Sr9Co2Pd4O18 [R-3c, rhombohedral] was studied in ML-r2SCAN+U shifted to the HSE06 gap, where its ideal solar cell efficiency for a 0.5 μm thick absorber with direct absorption only equals 6.1 %.

Within ML-r2SCAN+rVV10, a-NbSnOx (Nb:Sn = 90:10) (remark: a learned potential made the glass) is found to have a mean coordination of the cations of 5.56.

Pt4PdFe3O12 [P1, triclinic] was studied in ML-r2SCAN+U shifted to the HSE06 gap, where its long-wavelength refractive index equals 2.93.

BaYCuSe3 [Cmcm, orthorhombic] was studied in ML-r2SCAN + SOC, where its linear spin-splitting coefficient of the conduction band equals 0.0000 eV Å.